{"compound": "thallium rhodium selenide TlRh3Se5", "space_group": "P43212", "method": "ML-r2SCAN+rVV10", "remark": "without LO-TO splitting", "ω_max(Γ) [1/cm]": 276}
{"compound": "scandium rhodium germanide ScRhGe", "space_group": "Pnma", "method": "ML-r2SCAN", "remark": "without LO-TO splitting", "ω_max(Γ) [1/cm]": 282}
{"compound": "BaCaZr2SeS5", "space_group": "Pmc21", "method": "ML-r2SCANh", "remark": "without LO-TO splitting", "ω_max(Γ) [1/cm]": 388}
{"compound": "Rb2CdIn8P2Se13S5", "space_group": "C2/m", "method": "ML-r2SCAN+rVV10", "remark": "without LO-TO splitting", "ω_max(Γ) [1/cm]": 466}
{"compound": "ZrTiGa2Fe2Si2", "space_group": "I4/mmm", "method": "ML-r2SCAN", "remark": "without LO-TO splitting", "ω_max(Γ) [1/cm]": 388}
{"compound": "CSeN3", "space_group": "I212121", "method": "ML-HSE06", "remark": "without LO-TO splitting", "ω_max(Γ) [1/cm]": 2134}
{"compound": "Y4CdHgS8", "space_group": "Fd-3m", "method": "ML-r2SCAN+rVV10", "remark": "without LO-TO splitting", "ω_max(Γ) [1/cm]": 340}
{"compound": "TaV6SbO20", "space_group": "P4bm", "method": "ML-r2SCAN", "remark": "without LO-TO splitting", "ω_max(Γ) [1/cm]": 1090}
{"compound": "gallium aluminum arsenide Ga2AlAs3", "space_group": "C2", "method": "ML-HSEsol", "remark": "without LO-TO splitting", "ω_max(Γ) [1/cm]": 368}
{"compound": "thorium zirconium niobium silicide ThZr8Nb3Si4", "space_group": "Fm-3m", "method": "ML-r2SCAN", "remark": "without LO-TO splitting", "ω_max(Γ) [1/cm]": 310}
{"compound": "Mn5Zn5As6P4O35", "space_group": "P21/m", "method": "ML-r2SCAN+U", "remark": "without LO-TO splitting", "ω_max(Γ) [1/cm]": 1111}
{"compound": "magnesium beryllium selenide Mg2BeSe3", "space_group": "Cmc21", "method": "ML-r2SCANh", "remark": "without LO-TO splitting", "ω_max(Γ) [1/cm]": 458}
{"compound": "CrZrSbO6", "space_group": "C2", "method": "ML-r2SCAN+U", "remark": "without LO-TO splitting", "ω_max(Γ) [1/cm]": 754}
{"compound": "Bi4Ge3O12", "space_group": "I-43d", "method": "ML-r2SCAN", "remark": "without LO-TO splitting", "ω_max(Γ) [1/cm]": 821}
{"compound": "nickel telluride NiTe2", "space_group": "Pa-3", "method": "ML-r2SCAN", "remark": "without LO-TO splitting", "ω_max(Γ) [1/cm]": 183}
{"compound": "barium manganese tin fluoride Ba2Mn3Sn4F18", "space_group": "P21/c", "method": "ML-r2SCAN+U", "remark": "without LO-TO splitting", "ω_max(Γ) [1/cm]": 477}
{"compound": "barium beryllium platinum oxide Ba2BePtO6", "space_group": "P31m", "method": "ML-r2SCAN", "remark": "without LO-TO splitting", "ω_max(Γ) [1/cm]": 812}
{"compound": "GeSiS3", "space_group": "P-31m", "method": "ML-r2SCAN+rVV10", "remark": "without LO-TO splitting", "ω_max(Γ) [1/cm]": 565}
{"compound": "barium tantalum oxide BaTa2O6", "space_group": "P42/mnm", "method": "ML-HSE06", "remark": "without LO-TO splitting", "ω_max(Γ) [1/cm]": 910}
{"compound": "beryllium niobium nitride Be2NbN3", "space_group": "Cmc21", "method": "ML-r2SCAN", "remark": "without LO-TO splitting", "ω_max(Γ) [1/cm]": 899}
{"compound": "cesium neptunium chloride CsNp2Cl7", "space_group": "P21/m", "method": "ML-r2SCAN+U+rVV10", "remark": "without LO-TO splitting", "ω_max(Γ) [1/cm]": 267}
{"compound": "N2O5", "space_group": "Pnma", "method": "ML-r2SCAN+rVV10", "remark": "without LO-TO splitting", "ω_max(Γ) [1/cm]": 1837}
{"compound": "CuGaGeSiP4", "space_group": "C2/c", "method": "ML-r2SCAN+rVV10", "remark": "without LO-TO splitting", "ω_max(Γ) [1/cm]": 486}
{"compound": "SrCaYRuO6", "space_group": "P21", "method": "ML-r2SCAN+U", "remark": "without LO-TO splitting", "ω_max(Γ) [1/cm]": 753}
{"compound": "aluminum indium gallium phosphide Al7In8GaP16", "space_group": "P21/m", "method": "ML-r2SCAN", "remark": "without LO-TO splitting", "ω_max(Γ) [1/cm]": 437}
{"compound": "ytterbium tungsten oxide Yb2WO6", "space_group": "C2/c", "method": "ML-r2SCAN", "remark": "without LO-TO splitting", "ω_max(Γ) [1/cm]": 864}
{"compound": "LiOH·H2O", "space_group": "C2/m", "method": "ML-r2SCAN", "remark": "without LO-TO splitting", "ω_max(Γ) [1/cm]": 3703}
{"compound": "zinc cobalt phosphide Zn3CoP3", "space_group": "P63/m", "method": "ML-r2SCAN+U", "remark": "without LO-TO splitting", "ω_max(Γ) [1/cm]": 388}
{"compound": "Y2ZnP2O", "space_group": "C2/m", "method": "ML-r2SCAN", "remark": "without LO-TO splitting", "ω_max(Γ) [1/cm]": 489}
{"compound": "PCrTeF2", "space_group": "P4/mmm", "method": "ML-r2SCAN", "remark": "without LO-TO splitting", "ω_max(Γ) [1/cm]": 486}
{"compound": "Cs6Rb18H5C15", "space_group": "P4332", "method": "ML-r2SCAN+rVV10", "remark": "without LO-TO splitting", "ω_max(Γ) [1/cm]": 1918}
{"compound": "BaGa4CeN6", "space_group": "Cm", "method": "ML-PBEsol", "remark": "without LO-TO splitting", "ω_max(Γ) [1/cm]": 720}